All results below come from a machine-learned surrogate that estimates what the named method would give; none is a calculation or measurement. Some random noise has been added.

Within ML-predicted HSE06, the binding energy (neutral pair relative to its separate neutral parts, positive if bound) for the first-neighbour pair formed by the F interstitial and a single Cl interstitial in germanium comes to 0.9 eV.
Density functional theory with ML-predicted HSE06 puts the neutral-pair binding energy (positive when the pair is more stable than its separate neutral parts) for a complex of substitutional Ge on the Si site and a single Br atom replacing Si at nearest-neighbour separation in Si at 0.55 eV.
We consider the Ni_i defect at the Os/Si(111) interface (remark: an idealized interface), for which the ML-predicted r2SCAN segregation energy per atom (most stable interface position minus a position inside the semiconductor) is -1.90 eV.
According to ML-predicted HSE06, the defect binding energy (pair and separate parts all uncharged, positive means bound) for a pair of adjacent defects in monoclinic ZrO2 comprising a vacancy left by a missing Zr atom and an interstitial Zn atom equals about 8.21 eV.
For the In monovacancy and Te at a site normally held by As on neighbouring sites in In0.5Ga0.5As, with In and Ga in alternate (001) planes (the real alloy is mostly random), ML-predicted HSE06 gives the association energy (energy released on pairing, with all species neutral) as 1.4 eV.
Question: For Pd(001) on rutile-type SnO2(101) with F at 0.55 monolayer coverage trapped beneath the film (remark: this method failed a lab check: a work of adhesion's change between two substrates), what is the interfacial work of separation in ML-predicted r2SCAN+rVV10? Answer: 2.0 J/m2.
In the case of a pair of adjacent defects in rutile GeO2 comprising the Cl interstitial and Ba occupying one Ge site, the pair binding energy (energy of the isolated neutral defects minus that of the neutral pair) from ML-predicted HSE06 is 2.4 eV.
Note on Cu3Au(111) deposited over 2.1e14 atoms/cm² of B on Co2Si-type Ni2Si(101) (remark: this method has passed no lab check, and failed one on pairs that react): separation energy per unit area (after relaxation, impurity kept on the side that minimizes the energy) with ML-predicted r2SCAN+rVV10 is about 3.36 J/m².
For the relaxed work of separation (impurity left on the energetically preferred surface) for Rh(001)/O-ended delafossite-type PdCoO2(0001) with C at a coverage of 2/3 ML between film and substrate (remark: not checked against measurements), the ML-predicted r2SCAN value is about 1.5 J/m².
Using ML-predicted HSE06, we find that the neutral complex binding energy for the Cl_Ge substitutional defect and interstitial C side by side in germanium is about 2.03 eV.
